# Properties predicted by machine learning for real and hypothetical materials (not calculations)

When Sr2MgZn4Si3 (space group P-4m2) is calculated with ML-DFT (r2SCAN), the estimated energy band gap is 0.00 eV.
We ran an ML model of a learned potential on amorphous Mg48Al37Si15 oxide and found that its dens. is 2.81 g/cm³.
We ran ML-DFT (r2SCAN) on Te as a dilute alloying solute in hexagonal Zr (space group P6₃/mmc) and found that its dissolution energy from the elemental solute is -1.09 eV.
When Ba migration by the vacancy mechanism in Ba2Ta6O15(SeO3)2 (space group C2/m) (charge: 2, path: the easiest) is calculated with ML-HSE06 on a learned potential's paths, the activation barrier for hopping is 2.60 eV.
When the (011) surface of Na2Sn2Se3 (space group P21/c) is calculated with ML-r2SCAN+rVV10, the ionisation energy is 4.35 eV.
We ran ML-DFT (r2SCAN) on the (11-1) surface of SrPt3Sb2 (space group C2/m) and found that its electron work function is 3.51 eV.
We ran ML-r2SCAN with HSE06 band edges on interstitial H in monoclinic LaCuSe₂ (space group P2₁/c) (remark: further charges may be stable) and found that its (0/+) CTL above the VBM is 0.67 eV.
We ran ML-r2SCAN+D3 on amorphous Si11As6Se55Sb28 (remark: a learned potential made the glass) and found that its ΔE_form is -0.23 eV/atom.
When tetragonal La₃MgAg₂ (space group P4/mmm) is calculated with ML-DFT (r2SCAN), the enthalpy of formation is -0.20 eV/atom.
When Pnma TiSi(110) on Pm-3m PrMg(100) is calculated with ML-r2SCAN+rVV10 (remark: this method failed a lab check), the interfacial work of separation is 2.32 J/m².
We ran an ML model of a dielectric-dependent hybrid+SOC on the junction between β-(InₓGa₁₋ₓ)₂O₃ (x = 0.125) and β-(AlₓGa₁₋ₓ)₂O₃ (x = 0.625) (substrate: β-Al₀.₅In₀.₂₅Ga₁.₂₅O₃(−201)) (remark: this method failed a lab check) and found that its CBO (β-Al₁.₂₅Ga₀.₇₅O₃ relative to β-In₀.₂₅Ga₁.₇₅O₃) is 1.02 eV.
We ran ML-r2SCAN with HSE06 band edges on Sn on Bi's site in Bi2O3 (space group P21/c) (remark: further charges may be stable) and found that its (-/0) CTL above the VBM is 1.76 eV.
We ran ML-DFT (r2SCAN) on tetragonal CuZrWO₆ (space group P4₂nm) (temperature: 300 K) and found that its lattice thermal conductivity κ_pure of isotopically pure material is 3.3 W/m·K.
When Ni(111) bonded to Mo-terminated Mo₃Si(001) is calculated with ML-r2SCAN+rVV10 (remark: this method failed a lab check), the interfacial work of separation is 4.19 J/m².
When the (110) facet of monoclinic Gd(OH)₂Cl (space group P2₁/m) (from the bulk band edges) is calculated with ML-DFT (r2SCAN), the ionisation energy is 7.20 eV.
When non-crystalline NiLuZr (atomic ratio Ni:Lu:Zr = 74:18:8) is calculated with ML-DFT (r2SCAN) (remark: a learned potential made the glass), the dens. is 9.93 g/cm³.
We ran ML-r2SCAN+U on rhombohedral CoInO₃ (space group R-3) and found that its hole mass is 4.2 m₀.
We ran ML-hybrid DFT (HSE06) on the (001) facet of monoclinic Ga(NO₃)₂·2H₂O (space group P2₁/c) (from the bulk band edges) and found that its ionisation energy is 9.20 eV.
We ran ML-DFT (r2SCAN) on Te–Sr–O glass (25.7 at.% Te, 11.5 at.% Sr and 62.8 at.% O) (remark: a learned potential made the glass) and found that its estimated gap with tail states is 2.61 eV.
We ran ML-r2SCAN+rVV10 on F-43m ZnS(100) on Cmcm YGe3(010) (remark: this method failed a lab check) and found that its interfacial work of separation is 2.20 J/m².
When a vacancy on the In sublattice in tetragonal ZnIn₂SiP₄ (space group I-4) (in the growth environment that most promotes this defect) is calculated with ML-r2SCAN+rVV10 with HSE06 band edges (remark: further charges may be stable), the defect formation energy E^f for a mid-gap Fermi level is 2.98 eV.
When hexagonal Ti₅Ga₃ (space group P6₃/mcm) is calculated with ML-DFT (r2SCAN), the bulk resistivity at room temperature is 119 micro-ohm cm.
When Hf–Lu–O glass (23.6 at.% Hf, 11.6 at.% Lu and 64.7 at.% O) is calculated with ML-r2SCAN with HSE06's shift (remark: a learned potential made the glass; this method failed a lab check), the estimated band gap energy by the Tauc method is 5.49 eV.
When the (10-10) facet of hexagonal TaCu₃ (space group P6₃/mmc) is calculated with ML-DFT (r2SCAN), the E_surf is 1.96 J/m².
When GeSiTeSe glass (atomic ratio Ge:Si:Te:Se = 20:11:60:9) is calculated with ML-r2SCAN+D3 (remark: a learned potential made the glass), the ΔE_form is 0.01 eV/atom.
When rhombohedral Cs₆OBa₃ (space group R-3c) is calculated with ML-r2SCAN+rVV10, the estimated energy band gap is 0.00 eV.
We ran ML-r2SCAN+rVV10 on Si–Zr–Al–O glass (20 at.% Si, 10.2 at.% Zr, 3.7 at.% Al and 66 at.% O) (remark: a learned potential made the glass) and found that its dens. is 3.17 g/cm³.
When hexagonal Li₆Mn₅Si₃ (space group P6₂22) is calculated with ML-DFT (r2SCAN), the elastic shear modulus is 47.4 GPa.
We ran ML-DFT (r2SCAN) on the (001) facet of orthorhombic BaC₂O₄ (space group Pnma) and found that its ionisation energy is 5.73 eV.
We ran ML-DFT (r2SCAN) on rhombohedral TaNb₃(PO₄)₆ (space group R3) and found that its conduction-band effective mass is 5.7 m₀.
When the junction between β-(InₓGa₁₋ₓ)₂O₃ (x = 0.125) and β-Al₁.₂₅In₀.₂₅Ga₀.₅O₃ (substrate: β-Ga₂O₃(010)) is calculated with an ML model of a dielectric-dependent hybrid+SOC (remark: this method failed a lab check), the VBO (β-In₀.₂₅Ga₁.₇₅O₃ relative to β-Al₁.₂₅In₀.₂₅Ga₀.₅O₃) is 0.10 eV.
We ran ML-DFT (r2SCAN) on monoclinic FNbN₃ (space group P2₁/m) and found that its estimated energy band gap is 0.04 eV.